A fitted model's guesses.

| Formula | Symmetry | Case | Functional | Defect formation energy E_form of a closely spaced antisite pair [eV] |
|---|---|---|---|---|
| lanthanum iron carbide (LaFe₂C₂) | Fddd | C/Fe site exchange, charge: 0 | ML-r²SCAN | 3.98 |
| Bi₂B₂TeSeO₁₂ | Pca2₁ | Bi/Te site exchange, charge: 0 | ML-r²SCAN | 1.74 |
| SbS | Fm-3m | S and Sb on each other's sites, charge: 0 | ML-r²SCAN | 0.91 |
| GeN₂ | Pbam | N/Ge site exchange, charge: 0 | ML-r2SCAN+rVV10 | 7.16 |
| cobalt copper carbide (Co₃CuC) | Pm3̄m | Co/Cu site exchange, charge: 0 | ML-r²SCAN | 0.88 |
| CaMn8Al8Pd2 | P-43m | Al and Pd on each other's sites, charge: 0 | ML-r²SCAN | 0.36 |
| intermetallic K₅Sr | Cmmm | K/Sr site exchange, charge: 0 | ML-r²SCAN | -0.16 |
| In4GaBi | P4/mmm | Ga and Bi on each other's sites, charge: 0 | ML-r2SCAN+rVV10 | 0.18 |
| Ga4SiSb2Te | I-42m | Sb and Te on each other's sites, charge: 0 | ML-r2SCAN+rVV10 | 0.05 |
| intermetallic Zr₆IrPd | I4/mmm | Pd/Ir site exchange, charge: 0 | ML-r²SCAN | -0.08 |
| K2CeBiB3P3Se13 | P-4 | K and Bi on each other's sites, charge: 0 | ML-r2SCAN+rVV10 | 0.69 |
| KCd₃Cl₇·4H₂O | P2₁/m | Cd/Cl site exchange, charge: 0 | ML-r²SCAN | 3.23 |